Estimated by a model fitted to DFT

{"compound": "diamond cubic Si", "system": "Ge_Si-Pd_Si complex", "method": "ML-HSE06", "neutral complex dissociation energy [eV]": 0.1}
{"compound": "α-Al2O3", "system": "Ca_Al-C_i pair", "method": "ML-HSE06", "fixed-charge binding energy for Ca_Al(-1) + C_i(+2) → Ca_Al–C_i(+1) [eV]": 1.41}
{"compound": "wurtzite AlN", "system": "Ca atom occupying an Al site paired with substitutional Sc on the Al sublattice", "method": "estimated HSE06", "binding energy associated with Ca_Al(+1) + Sc_Al(0) → Ca_Al–Sc_Al(+1) [eV]": 0.06}
{"compound": "wurtzite GaN", "space_group": "P63mc", "system": "interstitial Na atom directly beside one Mg atom in place of a host Ga atom", "method": "surrogate HSE06", "binding energy (positive if they attract) (Mg_Ga(-1) + Na_i(+1) → Mg_Ga–Na_i(0)) [eV]": 0.61}
{"compound": "monoclinic HfO2", "system": "interstitial Co atom in the first coordination shell of Lu on the Hf sublattice", "method": "ML-estimated HSE06", "binding energy (positive if they attract) (Lu_Hf(-1) + Co_i(0) → Lu_Hf–Co_i(-1)) [eV]": 0.21}
{"compound": "4H-SiC", "space_group": "P63mc", "system": "Al_C-As_Si pair", "method": "estimated HSE06", "binding energy (attraction positive) for Al_C(+1) + As_Si(+1) → Al_C–As_Si(+2) [eV]": 0.33}
{"compound": "zinc-blende GaAs", "system": "Ge substituting for Ga adjacent to the Y-on-Ga substitution", "method": "ML-predicted HSE06", "binding energy with the Fermi level at the conduction band's bottom [eV]": 0.03}
{"compound": "β-Ga2O3", "system": "Cd_Ga-In_Ga pair", "method": "ML-predicted HSE06", "binding energy (positive if they attract) (Cd_Ga(0) + In_Ga(0) → Cd_Ga–In_Ga(0)) [eV]": 0.01}
{"compound": "monoclinic ZrO2", "system": "substitutional Y on the Zr site paired with a single Mn interstitial at nearest-neighbour distance", "method": "estimated HSE06", "binding energy (attraction positive) for Y_Zr(-1) + Mn_i(+4) → Y_Zr–Mn_i(+3) [eV]": 1.05}
{"compound": "zinc-blende CdTe", "system": "Na_Cd-C_i pair", "method": "estimated HSE06", "binding energy (positive if they attract) (Na_Cd(-1) + C_i(+2) → Na_Cd–C_i(+1)) [eV]": 1.02}
{"compound": "bixbyite In2O3", "space_group": "Ia-3", "system": "nitrogen atom occupying an oxygen site paired with phosphorus replacing an indium atom", "method": "ML-HSE06", "stabilization energy of the pair in N_O(+3) + P_In(+2) → N_O–P_In(+5) [eV]": 0.14}
{"compound": "α-quartz SiO2", "system": "Na at an interstitial site immediately neighbouring a vacancy on the Si sublattice", "method": "ML-predicted HSE06", "neutral complex dissociation energy [eV]": 5.52}
{"compound": "diamond", "system": "P on C's site next to interstitial N", "method": "ML-HSE06", "energy gain upon P_C(+1) + N_i(0) → P_C–N_i(+1) [eV]": 0.04}
{"compound": "h-BN", "system": "substitutional As on the N sublattice paired with substitutional O on the N sublattice", "method": "ML-HSE06", "binding energy (positive if they attract) (Fermi level at mid-gap) [eV]": 0.22}
{"compound": "Cu2O", "space_group": "Pn-3m", "system": "single Li atom replacing Cu in the first coordination shell of F on the O sublattice", "method": "ML-HSE06", "binding energy (positive if they attract) (F_O(0) + Li_Cu(0) → F_O–Li_Cu(0)) [eV]": 0.26}
{"compound": "orthorhombic Si2N2O", "system": "nearest-neighbor pair of a Cr interstitial and K in place of one Si atom", "method": "ML-estimated HSE06", "binding energy (positive if they attract) (K_Si(0) + Cr_i(+1) → K_Si–Cr_i(+1)) [eV]": 2.79}
{"compound": "bulk 2H-MoS2", "system": "C at a site normally held by Mo and a single N atom replacing S on neighbouring sites", "method": "ML-estimated HSE06", "binding energy (positive if they attract) (between neutral defects) [eV]": 0.31}
{"compound": "rutile SnO2", "space_group": "P42/mnm", "system": "S on the O sublattice in the first coordination shell of the F_i defect", "method": "ML-HSE06", "pair binding energy (S_O(0) + F_i(-1) → S_O–F_i(-1)) [eV]": 0.3}
{"compound": "alpha-SnO", "system": "W on Sn's site next to interstitial Li", "method": "estimated HSE06", "binding energy of the pair in charge state +1 [eV]": 0.16}
{"compound": "HfZrO4", "space_group": "Pc", "system": "N_O-Na_i complex, an ordered alloy", "method": "ML-estimated HSE06", "equilibrium binding energy at the host's own trapped hole's level [eV]": -0.6}
{"compound": "wurtzite ZnO", "system": "nearest-neighbour configuration of Zr occupying one Zn site and substitutional As on the Zn site", "method": "ML-HSE06", "complex binding energy for total charge +3 [eV]": -0.64}
{"compound": "diamond-cubic Ge", "space_group": "Fd-3m", "system": "single Ba atom replacing Ge next to Si on the Ge sublattice", "method": "estimated HSE06", "pair binding energy for a Fermi level at mid-gap [eV]": 0.35}
{"compound": "cubic GaSb", "system": "substitutional Lu on the Ga site and an interstitial C atom on neighbouring sites", "method": "ML-predicted HSE06", "binding energy evaluated at the valence band's top [eV]": 0.34}
{"compound": "cubic Y2O3", "system": "Ga on Y's site next to a vacancy of O", "method": "estimated HSE06", "binding energy (positive if they attract) (Ga_Y(-2) + v_O(-1) → Ga_Y–v_O(-3)) [eV]": 0.98}
{"compound": "hexagonal La2O3", "system": "Y_La-Ni_i pair", "method": "ML-HSE06", "binding energy (attraction positive) for Y_La(0) + Ni_i(+3) → Y_La–Ni_i(+3) [eV]": 0.32}
{"compound": "rock-salt MgO", "system": "Ba substituting for Mg paired with a Be_i interstitial", "method": "ML-estimated HSE06", "binding energy (Fermi level at the conduction band's bottom) [eV]": 0.37}
{"compound": "zircon, ZrSiO4", "system": "As on Zr's site next to interstitial O", "method": "ML-HSE06", "energy lowering upon pairing, As_Zr(-1) + O_i(-2) → As_Zr–O_i(-3) [eV]": -0.05}